These calculated values have been blurred a little, so none is exact

compound	system	method	remark	result
ferroelectric orthorhombic HfO₂	strontium–titanium defect pair (Sr_Hf–Ti_Hf)	approximate HSE06	the host may rearrange around Sr_Hf–Ti_Hf(0)	transition level ε(-2/0) measured down from the CBM 4.36 eV
4H-SiC	beryllium–sulfur defect pair (Be_Si–S_C)	approximate HSE06	-	complex binding energy for (Be_Si–S_C)⁰ from Be_Si⁻² + S_C⁺² (energy released on pairing) 3.08 eV